Machine-learning estimates, not calculations

At the surrogate HSE06 level, a Se-for-O substitution complexed with an O vacancy defect in monoclinic HfO2 (space group #14) shows a binding energy (> 0 is attractive) for (Se_O–Vac_O)^{6+} from Se_O^{4+} + Vac_O^{2+} of -0.87 eV.